Machine-learning estimates, not calculations

- monoclinic HfO2 in P21/c, Be on Hf's site next to Zr on Hf's site: estimated HSE06 (remark: shallow levels aren't counted) E_CBM - E(+/0) 4.97 eV